formula & space group & method & ω$_{LO}$,max at Γ [cm⁻¹] \\
\hline
NiBF4 & P21/c & ML-r2SCAN meta-GGA & 1229 \\
Cs$_2$SiSe$_4$ & C2/m & ML-r2SCAN meta-GGA & 493 \\